Crystal	Space group	Method	Predicted band gap [eV]
TiCo2Sn3	Cmmm	ML-DFT (r2SCAN)	0.00